Surrogate-model predictions

Task: estimate the estimated HSE06 result for a complex of Zr substituting for Sr and As on the O sublattice at nearest-neighbour separation in tetragonal SrTiO3.
Answer: binding energy when E_F lies at the conduction band's bottom 0.5 eV

Q: What does ML-HSE06 give for C substituting for Se paired with interstitial Cl in 2H-WSe2?
A: The neutral binding energy is 2.02 eV.

Task: estimate the ML-estimated HSE06 result for a Zn atom occupying a Ga site beside Ca replacing an In atom in In0.5Ga0.5As, with In and Ga in alternate (001) planes (the real alloy is mostly random).
Answer: binding energy (positive if they attract) (Ca_In(-1) + Zn_Ga(-1) → Ca_In–Zn_Ga(-2)) -0.35 eV

Task: estimate the estimated HSE06 result for substitutional Al on the B sublattice next to Li in place of one B atom in cubic BAs (F-43m).
Answer: E_B (neutral) 0.22 eV

Task: estimate the ML-predicted HSE06 result for one P atom in place of a host Si atom with the Mg_C substitutional defect as its nearest neighbour in 4H-SiC (P63mc).
Answer: binding energy (positive if they attract) (Mg_C(-1) + P_Si(+1) → Mg_C–P_Si(0)) 1.67 eV

Task: estimate the ML-HSE06 result for the Be_Ga-Sr_Ga complex in hexagonal GaN.
Answer: binding energy for E_F pinned at the conduction band's bottom -0.12 eV

Task: estimate the estimated HSE06 result for a nearest-neighbor pair of La at an In site and C in place of one P atom in ZB InP.
Answer: complex binding energy with E_F at the conduction band's bottom 0.15 eV

Q: What does ML-predicted HSE06 give for one Te atom in place of a host N atom with a single Li atom replacing Si as its nearest neighbour in beta-Si3N4 (P63/m)?
A: The binding energy associated with Li_Si(-1) + Te_N(+1) → Li_Si–Te_N(0) is 4.11 eV.

Task: estimate the ML-predicted HSE06 result for a single Li interstitial immediately neighbouring an interstitial Cu atom in diamond cubic Si (Fd-3m).
Answer: binding energy, neutral complex from neutral partners 0.41 eV

Q: What does estimated HSE06 give for the nearest-neighbour pair of one Si atom in place of a host Hf atom and a single F atom replacing O in HfZrO4 (Pc) (an ordered alloy)?
A: The binding energy (Fermi level at the host's own trapped hole's level) is -0.14 eV.

Task: estimate the ML-estimated HSE06 result for one Ba atom in place of a host Ga atom paired with the Fe interstitial at nearest-neighbour distance in beta-Ga2O3 (C2/m).
Answer: pair binding energy for a Fermi level at mid-gap 1.08 eV

Q: What does ML-predicted HSE06 give for a complex of Ge substituting for Zr and W replacing a Zr atom in monoclinic ZrO2?
A: The binding energy of the -1 complex is 0.57 eV.

Task: estimate the ML-predicted HSE06 result for the C_As-P_As pair in ZB GaAs.
Answer: binding energy, neutral complex from neutral partners -0.03 eV

Q: What does ML-estimated HSE06 give for Li on Al's site next to a vacancy of Al in 2H-AlN?
A: The binding energy, neutral complex from neutral partners is 1.26 eV.

Q: What does surrogate HSE06 give for the Al_C-Na_i complex in diamond?
A: The energy lowering upon pairing, Al_C(-1) + Na_i(+1) → Al_C–Na_i(0) is 1.3 eV.

Task: estimate the ML-estimated HSE06 result for an interstitial Co atom and F on the Ca sublattice side by side in fluorite CaF2.
Answer: neutral-state association energy 5.36 eV

Task: estimate the ML-estimated HSE06 result for the In_Hf-V_Hf complex in monoclinic HfO2.
Answer: binding energy (attraction positive) for In_Hf(-1) + v_Hf(-2) → In_Hf–v_Hf(-3) 0.08 eV

Q: What does ML-predicted HSE06 give for a nearest-neighbor pair of a K atom at an interstitial site and a vacancy on the Si site in α-quartz SiO2?
A: The fixed-charge binding energy for v_Si(0) + K_i(+1) → v_Si–K_i(+1) is 1.13 eV.

Q: What does surrogate HSE06 give for an extra Li atom between lattice sites paired with one C atom in place of a host N atom at nearest-neighbour distance in sinoite (Si2N2O)?
A: The binding energy (positive if they attract) (C_N(0) + Li_i(+1) → C_N–Li_i(+1)) is 0.07 eV.

Q: What does estimated HSE06 give for one Cu atom in an interstitial position as a nearest neighbour of P substituting for O in cubic Y2O3 (Ia-3)?
A: The fixed-charge binding energy (q = 0) is 1.16 eV.

Task: estimate the ML-predicted HSE06 result for the N-on-O substitution adjacent to a single Si atom replacing O in θ-Al2O3 (C2/m).
Answer: binding energy associated with N_O(-1) + Si_O(-1) → N_O–Si_O(-2) -0.24 eV

Task: estimate the ML-HSE06 result for Zn occupying one Al site in the first coordination shell of the Ga_Al substitutional defect in zinc-blende AlAs.
Answer: pair binding energy for a Fermi level at the valence band's top -0.01 eV

Q: What does surrogate HSE06 give for a complex of bromine replacing a sulfur atom and an O_i interstitial in zinc-blende ZnS?
A: The binding energy, neutral complex from neutral partners is 0.8 eV.

Q: What does estimated HSE06 give for the Ca_Sn-Fe_Sn complex in rutile SnO2 (P42/mnm)?
A: The pair binding energy at total charge -2 is 0.23 eV.